{"formula": "La2Co3Os", "sg": "P63/mmc", "case": "(10-10) surface", "xc": "ML-RPBE", "ΔE_N (RPBE) [eV]": -1.5}
{"formula": "Nb2CSe", "sg": "P63/mmc", "case": "(20-23) surface", "xc": "ML-RPBE", "ΔE_H (RPBE) [eV]": -0.5}
{"formula": "ZnTe", "sg": "P6_3mc", "case": "(11-20) facet", "xc": "an ML model of the study of adsorption in HSE06 (starting from r2SCAN+rVV10's structures)", "ΔE_ads(CO) at the HSE06 level [eV]": -0.3}
{"formula": "Ag2BeSiO4", "sg": "Pca2_1", "case": "(010) facet", "xc": "an ML model of the study of adsorption in HSE06 (starting from r2SCAN's structures)", "energy of sulfur adsorption with the Heyd–Scuseria–Ernzerhof (HSE06) functional [eV]": 0.8}